Machine-learning estimates, not calculations

| Formula | Case | Method | Remark | Charge transition level (+1/0) below the conduction band minimum [eV] |
|---|---|---|---|---|
| monoclinic HfO2 | La_Hf-Ni_i pair | surrogate HSE06 | shallow levels aren't counted | 3.19 |